# Values estimated by a neural network for possibly hypothetical materials

ML-r²SCAN shifted to the HSE06 gap gives Pd2IrRb2K4I12Cl6 in I4/mmm an ideal solar cell efficiency for a 0.5 μm thick absorber with direct absorption only of 19.5 %.
ML-r²SCAN+rVV10 predicts that LiK3As2O7 in C222_1 has a calculated density of 3.23 g/cm3.
ML-r²SCAN+U predicts that CrBiGeO5 in Pnnm has a valence-band density-of-states effective mass of 6.8 m_0.
ML-r²SCAN predicts that BaSnSb2O8 in C2/m has an intensity of the strongest infrared line of 1547 km/mol.
ML-r²SCAN predicts that Pd9In2Sb in P4/mmm has an electronic DOS g(E_F) of 0.545 per eV per atom.
ML-r²SCAN+U and HSE06 gives Sr2AsO4 in P21/c a high-frequency polarizability α_∞ of 11.0 Å³ per formula unit.
ML-r²SCAN+rVV10 predicts that thortveitite-type yttrium disilicate (110) covered by gold(001) (remark: this method failed a lab check) has a Young–Dupré contact angle of 117 degrees.
ML-r²SCAN gives the lanthanum gold germanide LaAu3Ge in I4mm a LSPR quality factor −ε′/ε″ (λ = 633 nm) of 0.32.
ML-r²SCAN predicts that La2CoHgSn intermetallic in P4/mmm has a cohesive energy E_c including the spin-orbit interaction of 3.66 eV atom⁻¹.
ML-r²SCAN+rVV10 gives Al2OsSi in Fm-3m a net magnetic moment μ of 0.000 μB/atom.
ML-r²SCAN gives Ca2Rh3GaAu4 intermetallic in P-4m2 an average interband ε₂ between 800 and 2500 nm of 39.1.
ML-r²SCAN predicts that the tantalum nickel phosphide Ta4NiP in Pmc2_1 has an asymptotic Curie temperature of 48 K.
ML-r²SCAN gives the bismuth copper palladium oxide Bi2Cu3PdO7 in P2/m (T = 300 K) a heat-capacity-weighted relative anharmonic linewidth (% of phonon frequency) of 2.41.
ML-r²SCAN with HSE06 band edges predicts that an YPd3/silicon(111) Schottky junction, with Er segregated at the interface (remark: this method failed a lab check; 4f levels left out) has a Schottky barrier height for holes of 0.64 eV.
ML-r²SCAN predicts that Ta3CoCu2In3 intermetallic in P-62m has an imaginary part of the interband dielectric function at 0.5 eV of 43.5.
ML-r²SCAN with spin–orbit coupling predicts that the mercury magnesium bromide HgMgBr3 in C2/m has a k-linear conduction-band spin-splitting coefficient of 0.0000 eV Å.
ML-r²SCAN predicts that the yttrium iridium silicide YIr4Si2 in P4_2/mnm has an optical reflectivity R at 550 nm of 52.7 %.
ML-r²SCAN predicts that BaCu3Zn9 intermetallic in C2/m has a ρλ product along the best axis of 12.1 ×10⁻¹⁶ Ω m².
ML-r²SCAN+U predicts that the indium magnesium oxide InMgO2 in Pna2_1 (T = 300 K) has a four-phonon share of heat-carrying phonon scattering in per cent of 6.3.
ML-r²SCAN gives Zn5CoNi16Mo2 in I-43m an imaginary part of the interband dielectric function at 1.5 eV of 45.5.
ML-r²SCAN gives the lithium aluminum chromium sulfide LiAlCr4S8 in R3 a maximum local magnetic moment of 2.75 μ_B.
ML-r²SCAN+rVV10 shifted to the HSE06 gap predicts that Ca4PI5 in C2/m has an ideal solar cell efficiency for a 0.5 μm thick absorber with direct absorption only of 3.5 %.
ML-r²SCAN gives BaCuAlSn2 intermetallic in I-4m2 a max. plasma freq. of 3.03 eV.
ML-r²SCAN gives Bi3LaO4I4 in Amm2 an electron–LO-phonon coupling constant α_e of 1.76.
ML-r²SCAN gives GdLa2Co intermetallic in C2/m a fraction of daylight transmitted by a 10-nm-thick film of 22.8 %.
ML-r²SCAN shifted to the HSE06 gap predicts that CdPbUO6 in P-31c has a refractive index along the c axis at 589 nm of 2.19.
ML-r²SCAN+rVV10 and r²SCAN predicts that TlScPoBr2Cl2 in Pmm2 has a maximum e_31,f of 0.170 C/m².
ML-r²SCAN+rVV10 with HSE06 band edges gives a cubic carbon(100)/cubic strontium oxide (100) heterostructure, coincidence cell 2 an electron barrier from SrO into C of 1.00 eV.
ML-r²SCAN gives CsAgAsIF10 in Fm-3m an average phonon frequency ⟨ω⟩ of 250 cm-1.
ML-r²SCAN gives AlBa2Te3O12 in R-3m a Debye temp. of 454 K.
ML-r²SCAN+rVV10 predicts that the α-Pt2Si(101)/fcc silver(111) interface has a ΔΦ (Pt2Si relative to Ag) of 0.53 eV.
ML-r²SCAN predicts that the lutetium tungsten nitride Lu2WN2 in P4/nmm has an electronic DOS g(E_F) of 0.226 per eV per atom.